MgCuBiSe2S [R-3m] by ML-HSE => electronic part of the relative permittivity (ε_el) 9.7